RbPrSe2 (R-3m), (10-14) slab by ML-r2SCAN -> adsorption energy of O by r2SCAN 1.32 eV
C8H7N3O2 (P31c) by ML-r2SCAN -> static dielectric constant 3.83